Estimates, from a fitted model

# ML-estimated bandgap [electronvolts]; ML-estimated Debye characteristic temperature [kelvin]; ML-estimated incompressibility [GPa]; ML-estimated formation enthalpy [eV/at.]
LiCl0.2Br0.8 7.5 276 27.7 -1.9
SnBaAs2O8 (space group No. 15) 4.0 339 52 -2.0
Rb0.35Na0.15GePb1.75S4 2.1 185 27.2 -0.61
MoGaPO6 1.8 518 126 -2.2
MgLiSbS4 2.3 284 35.9 -0.9
V2GdO5 0.9 469 143 -3.0
Ni3CaO4 2.3 551 172 -1.7
Li0.2Zn0.8Ge1.33Ga0.67N3 3.2 597 169 -0.48
Al0.62Bi0.38Se 1.1 189 32.4 -0.75
P0.04Sb1.96TeSe2 0.50 181 38.6 -0.24
Ti0.94Si0.06Te3O8 3.6 340 42.1 -1.7
OsBi2Sr3O8 1.0 297 101 -2.1
Ni2Sr3O7 0.9 397 126 -2.1
VY2LiO6 3.2 473 101 -3.2
RbYbS1.94O0.06 2.8 233 49.1 -2.0
H12Ag2Br2O3C3N6 (space group P2/c) 3.9 219 16.5 -0.44
Zn2.7Mg0.3Se4Br2O10 4.5 253 30.2 -1.2
HfRb2Cl6 5.3 161 14.6 -2.3
Pr2.4La5.6Bi2S15 1.4 269 69 -2.0
HgHo2Se4 1.3 176 63 -1.6
TaLu3O7 4.4 407 155 -3.7
Sr2Si0.8Ge0.2Se2S2 3.0 244 39.6 -1.7
Cu2Ta4S11 0.9 245 53 -0.9
CuGa0.2Al0.8O2 3.2 576 189 -2.2